Learned estimates of DFT results for real and hypothetical materials (not simulated directly).

We ran ML-r2SCAN+rVV10 on C₈H₅F₆PO₄S₂ (space group Fdd2) and found that its hole mass is 9.8 m_e.